- Fm-3m Co2MnSi(110) on Pmn21 Ag3PS4(010): ML-r2SCAN+rVV10 with HSE06 band edges (remark: this method failed a lab check) Schottky barrier to the conduction band 1.21 eV
- TaB2(0001)/GaP(110): ML-r2SCAN+rVV10 with HSE06 band edges (remark: this method failed a lab check) Schottky barrier to the conduction band 0.98 eV
- K(100)/PrOI(001): ML-r2SCAN+rVV10 with HSE06 band edges (remark: this method failed a lab check; 4f levels left out) Schottky barrier to the conduction band 0.31 eV
- WN(10-10)/CaCd2P2(0001): ML-r2SCAN+rVV10 with HSE06 band edges (remark: this method failed a lab check) Schottky barrier to the conduction band 1.55 eV
- In(110)/Ba3V2O8(01-12), coincidence cell 3: ML-r2SCAN+rVV10 with HSE06 band edges (remark: this method failed a lab check) Schottky barrier to the conduction band 1.17 eV
- NbPd3(112)/t-ZrO2(001): ML-r2SCAN+rVV10 with HSE06 band edges (remark: this method failed a lab check) Schottky barrier to the conduction band 1.28 eV
- Pm(0001)/KH(100): ML-r2SCAN+rVV10 with HSE06 band edges (remark: this method failed a lab check; 4f levels left out) Schottky barrier to the conduction band 0.64 eV
- ZrW2(100)/CaNb2O6(100): ML-r2SCAN+rVV10 with HSE06 band edges (remark: this method failed a lab check) Schottky barrier to the conduction band 0.76 eV
- Be(0001)/ZrS2(0001): ML-r2SCAN+rVV10 with HSE06 band edges (remark: this method failed a lab check) Schottky barrier to the conduction band 0.33 eV
- Ti2AlC(0001)/Ga2AsP(001) [zincblende (100)]: ML-r2SCAN+rVV10 with HSE06 band edges (remark: this method failed a lab check) Schottky barrier to the conduction band 0.97 eV
- Nb3Au(100)/MoSe2(0001): ML-r2SCAN+rVV10 with HSE06 band edges (remark: this method failed a lab check) Schottky barrier to the conduction band 0.59 eV
- Nb5Ge3(101)/CdSnP2(100): ML-r2SCAN+rVV10 with HSE06 band edges (remark: this method failed a lab check) Schottky barrier to the conduction band 0.45 eV
- Co2MnSi(110)/AuOBr(001) [P4/nmm]: ML-r2SCAN+rVV10 with HSE06 band edges (remark: this method failed a lab check) Schottky barrier to the conduction band 0.21 eV
- VRh3(110)/MgGeP2(110): ML-r2SCAN+rVV10 with HSE06 band edges (remark: this method failed a lab check) Schottky barrier to the conduction band 1.05 eV
- Im-3m Nb(110) on C2 BaTi2O5(001): ML-r2SCAN+rVV10 with HSE06 band edges (remark: this method failed a lab check) Schottky barrier to the conduction band 0.23 eV
- YbHg(110)/KMnF3(100): ML-r2SCAN+rVV10 with HSE06 band edges (remark: this method failed a lab check) Schottky barrier to the conduction band 1.27 eV